Estimates for ideal, clean interfaces

{"compound": "P63/mmc Be(0001) on Pnma PbBr2(001)", "method": "ML-r²SCAN+rVV10", "remark": "this method failed a lab check: work of separation", "work of separation [J/m²]": 0.3}
{"compound": "BaPd(010)/Mg2Si(110) interface", "method": "ML-r²SCAN+rVV10", "remark": "this method failed a lab check: work of separation", "work of separation [J/m²]": 1}
{"compound": "Sc2C(0001)/SnSe2(0001) interface", "method": "ML-r²SCAN+rVV10", "remark": "this method failed a lab check: work of separation", "work of separation [J/m²]": 3.1}
{"compound": "I4/mmm WSi2(001) on Pm-3m Ca3PN(100)", "method": "ML-r²SCAN+rVV10", "remark": "this method failed a lab check: work of separation", "work of separation [J/m²]": 2.3}